Crystal; Space group; Theory; Electron work function [eV]
ScZn(101) surface; No. 63; ML-r2SCAN meta-GGA; 3.75
CaZn2H2(0001) surface; No. 164; ML-r²SCAN+rVV10; 3.29
ordered Ba0.25Sr0.75Ag2Pd2(101) surface; No. 70; ML-r2SCAN meta-GGA; 3.50
Pd4InSi(114) surface; No. 62; ML-DFT (PBEsol); 4.79